ML estimates for possibly hypothetical materials (not simulated directly).

[ML-DD-RSH-CAM] Sr2Bi2O2Se3 (space group C2/m, no. 12), Hf_Sr defect (remark: further charges may be stable): (1-/0) acceptor level above the valence band = 1.78 eV